Surrogate-model predictions

With estimated r²SCAN+rVV10, we obtain for TaO2(100) [P4_2/mnm] on top of RuGe(100) [P2_13] (remark: this method failed a lab check: work of separation) a work of separation of 1.83 J/m². Calculations on P63/mmc SrIn2P2(0001) on I4/mmm Ba2HfS4(001) with estimated r²SCAN+rVV10 yield a work of separation of 0.87 J/m². With estimated r²SCAN+rVV10, we obtain for YSb(100) [Fm-3m] on top of GeTe(111) [Fm-3m] (remark: this method failed a lab check: work of separation) a work of separation of 0.62 J/m². With estimated r²SCAN+rVV10, we obtain for Fd-3m NdMg2(100) on Pnma NiSi(111) a work of separation of 3.05 J/m². Calculations on Mg(10-10) [P6_3/mmc] on top of Zn2SnO4(101) [Imma] [spinel (111)] with estimated r²SCAN+rVV10 (remark: this method failed a lab check: work of separation) yield a work of separation of 2.05 J/m². Calculations on NiAl(110) [Pm-3m] on top of Hf3Al3C5(0001) [P6_3/mmc] with estimated r²SCAN+rVV10 yield a work of separation of 3.1 J/m². With estimated r²SCAN+rVV10, we obtain for V3Sb(100) [Pm-3n] on top of LaCd(100) [Pm-3m] a work of separation of 2.51 J/m². With estimated r²SCAN+rVV10, we obtain for Ta2Se(001) [P4/nmm] on top of BeSiN2(100) [Pna2_1] (remark: this method failed a lab check: work of separation) a work of separation of 0.59 J/m². With estimated r²SCAN+rVV10, we obtain for SrNbO3(010) [Pnma] on top of ThSe(100) [Fm-3m] a work of separation of 2.33 J/m². With estimated r²SCAN+rVV10, we obtain for CaO(100) [Fm-3m] on top of GeO2(110) [P4_2/mnm] a work of separation of 0.7 J/m². With estimated r²SCAN+rVV10, we obtain for a TiAl(101)/Ta-terminated TaN(10−12) (tungsten carbide type) stack (remark: this method has passed no lab check, and failed one on pairs that react) a work of separation of 3.56 J/m². Calculations on HfN(100) [Fm-3m] on top of Pr2O3(110) [Ia-3] with estimated r²SCAN+rVV10 (remark: this method failed a lab check: work of separation) yield a work of separation of 1.66 J/m².